Learned estimates of DFT results for known or invented materials:

## antimony-tellurium-selenium glass (14 at.% Sb, 2 at.% Te and 84 at.% Se)
ML-DFT (r2SCAN) results
remark: a learned potential made the glass
εs: 14

## Mg22Hf16.7Te2O59.3 glass
ML-DFT (r2SCAN) results
remark: a learned potential made the glass
εs: 15

## amorphous Ti53H39N8 at 2.355 g/cm³
ML-DFT (r2SCAN) results
remark: a learned potential made the glass
εs: 16

## Si24.1Zr6.4P1.7Mg1.3O66.5 glass
ML-DFT (r2SCAN) results
remark: a learned potential made the glass
εs: 5.7

## B32.4Ga7.6O60 glass
ML-DFT (r2SCAN) results
remark: a learned potential made the glass
εs: 4.5

## amorphous Lu45Al44Ti11 oxide
ML-DFT (r2SCAN) results
remark: a learned potential made the glass
εs: 13

## germanium-arsenic-selenium-sulfur glass (11 at.% Ge, 32 at.% As, 45 at.% Se and 12 at.% S)
ML-DFT (r2SCAN) results
remark: a learned potential made the glass
εs: 10

## Ga26.9Ge7.7Al3.8O61.5 glass
ML-DFT (r2SCAN) results
remark: a learned potential made the glass
εs: 10

## Ti23.3La9.1Si2.4O65.2 glass
ML-DFT (r2SCAN) results
remark: a learned potential made the glass
εs: 25

## In28Zn9.5Si3.7O58.8 glass
ML-DFT (r2SCAN) results
remark: a learned potential made the glass
εs: 15

## B28.5Al6.6Zn6.2O58.8 glass
ML-DFT (r2SCAN) results
remark: a learned potential made the glass
εs: 5.3

## germanium-tellurium-selenium glass (5 at.% Ge, 14 at.% Te and 81 at.% Se)
ML-DFT (r2SCAN) results
remark: a learned potential made the glass
εs: 12

## gallium-germanium-silicon-sulfur glass (21 at.% Ga, 18 at.% Ge, 25 at.% Si and 36 at.% S)
ML-DFT (r2SCAN) results
remark: a learned potential made the glass
εs: 14

## Hf28.7Si4.7O66.7 glass
ML-DFT (r2SCAN) results
remark: a learned potential made the glass
εs: 16

## Si28.8Zn6.8O64.4 glass
ML-DFT (r2SCAN) results
remark: a learned potential made the glass
εs: 4.8

## Si20.8La7.1Mg6.7Al2.6O62.8 glass
ML-DFT (r2SCAN) results
remark: a learned potential made the glass
εs: 9